Machine-learning estimates, not calculations

Formula, Space group, Case, Functional, Remark, Result
monoclinic HfO2, P21/c, interstitial N atom directly beside substitutional B on the Hf site, ML-predicted HSE06, -, "energy lowering upon pairing, B_Hf(-1) + N_i(-1) → B_Hf–N_i(-2) 1.1 eV"
beta-Si3N4, -, Fe on Si's site next to Ta on Si's site, estimated HSE06, -, pair binding energy (Fe_Si(0) + Ta_Si(+1) → Fe_Si–Ta_Si(+1)) 0.34 eV
α-quartz SiO2, -, 1NN complex of one O atom in an interstitial position with Sr at a site normally held by Si, surrogate HSE06, -, association energy for Sr_Si(-2) + O_i(0) → Sr_Si–O_i(-2) 1.11 eV
"crystalline InGaZnO4, with Ga and Zn ordered in rows", -, Li substituting for In paired with Ti occupying one In site at nearest-neighbour distance, surrogate HSE06, shallow levels aren't counted, 0/-1 transition level relative to the CBM (downward) 2.23 eV
Cu2O, Pn-3m, Nb on the Cu sublattice paired with Zn at a site normally held by Cu at nearest-neighbour distance, estimated HSE06, -, binding energy of the 0 complex 0.49 eV
germanium, -, complex of substitutional Bi on the Ge site and substitutional Zn on the Ge site at nearest-neighbour separation, ML-estimated HSE06, -, pair binding energy for a Fermi level at mid-gap 0.8 eV
hexagonal La2O3, -, Ni on the La sublattice directly beside Si at a site normally held by La, estimated HSE06, shallow levels aren't counted, E_C − ε(0/-1) 1.26 eV
wurtzite AlN, P63mc, As on N's site next to C on N's site, ML-HSE06, -, neutral-state association energy 0.74 eV
wurtzite GaN, -, single Lu atom replacing Ga with the H interstitial as its nearest neighbour, ML-HSE06, -, energy gain upon Lu_Ga(0) + H_i(-1) → Lu_Ga–H_i(-1) 0.58 eV
bulk 2H-WS2, -, Hf_W substitutional defect directly beside the Zr-on-W substitution, surrogate HSE06, shallow levels aren't counted, transition level below conduction band (0/-1) 1.38 eV
silicon, -, silver in place of one silicon atom next to an Al_Si substitution, ML-estimated HSE06, shallow levels aren't counted, thermodynamic charge transition level (+1/0) from the valence band 0.11 eV
litharge-type SnO, -, nearest-neighbor pair of a C atom at an interstitial site and a vacant Sn site, surrogate HSE06, -, binding energy (positive if they attract) (Fermi level at the conduction band's bottom) 2.64 eV